- tetragonal Al4Na (space group I4/mmm, tetragonal), Al_Na + Na_Al antisite pair, charge: 0: ML-r²SCAN energy to exchange two nearby atoms 1.75 eV
- Si0.63Mg0.37Ox glass: ML-r²SCAN (remark: a learned potential made the glass) formation energy -2.92 eV/atom
- bilayer LaBr2: ML-r2SCAN+rVV10 (remark: this method failed a lab check) work of separation 0.201 J/m²
- monoclinic InTlCl4 (space group P2_1, monoclinic): ML-HSE06 estimated band gap 4.33 eV
- Zn2AlO2N (space group P63mc), (11-20) surface: ML-r²SCAN surface energy 1.62 J/m²
- Na0.5K0.5NbO3/PbTiO3 heterojunction on PrScO3(001): an ML model of a dielectric-dependent hybrid+SOC (remark: this method failed a lab check) electron barrier from the first layer into the second 0.34 eV
- (0001) hexagonal Cd3Sc surface (space group P6_3/mmc, hexagonal): ML-r²SCAN work function 3.96 eV
- tetragonal Ag5Tc3V3Cl26 (space group I-4m2, tetragonal): ML-r2SCAN+rVV10 estimated band gap 0.53 eV
- Al0.25Ga0.75As0.9375P0.0625/GaAs0.5625P0.4375 on GaP(110): ML-HSE06+SOC (remark: this method failed a lab check) electron barrier from the first layer into the second 0.15 eV
- Ga0.38Te0.36Ge0.26 glass: ML-r2SCAN+rVV10 (remark: a learned potential made the glass) density 5.40 g/cm³
- cubic La2O3 (lanthanum sesquioxide) (space group Ia-3, cubic), Vac_O migration, ion charge: -2, path: the easiest: ML-r2SCAN on a learned potential's paths migration barrier 0.75 eV
- cubic Mo7BiNa8O24 (space group Pm-3m, cubic): ML-r²SCAN energy of formation -2.13 eV per atom